Machine-learning estimates, not calculations

Q: What does estimated r2SCAN+rVV10 give for K(110) on Al-ended LiAlO2(101) (γ-LiAlO2 structure) (remark: this method failed a lab check: a work of adhesion's change between two substrates)?
A: The work of separation is 0.9 J/m².